Estimates, from a fitted model

For each compound: ML-estimated volume per atom [Å^3]; ML-estimated modulus of compression [GPa]; ML-estimated room-temperature thermal conductivity [W/(m K)]; ML-estimated formation energy [eV/at.]; ML-estimated melting point [K]
F7 Y1 Zr1: 14.99 52 3.1 -4.18 1300
Bi2F12GaRb3: 16.33 35.3 0.71 -2.71 900
Li₀.₁₁₄Na₀.₈₃₆Ba₀.₀₅Nb₀.₇₁Ti₀.₂₉O₃: 12.09 114 1.4 -2.81 1500
Al1 Cd1 F7 Na2: 12.62 57 1.8 -3.17 1100
Na2TcF6: 13.33 35.4 1.8 -2.74 830
SiSn3Cl5: 29.2 16.3 0.69 -0.98 430
Nd5Hg2Sb5O (Cmcm): 27.7 65 1.0 -1.29 1600
KMnH8Ir2N4O18: 10.99 28.9 1.7 -0.81 580
Cs1 H3 O6 Ru2: 13.18 37.0 2.0 -1.21 880
Eu1 Ga1 Rb2 S12 Si4: 25.0 25.5 1.0 -1.23 1200
Nd6 O17 Rb4 Si3: 15.12 95 1.5 -3.30 1900
H1 Na3 O5 W1: 13.12 40.1 1.6 -2.04 920
Co1 O7 Sr1 V2: 13.01 66 2.0 -2.45 1400
H7C6PO: 10.52 8.3 2.3 -0.12 400
P5Cl2: 24.8 12.0 4.5 -0.33 530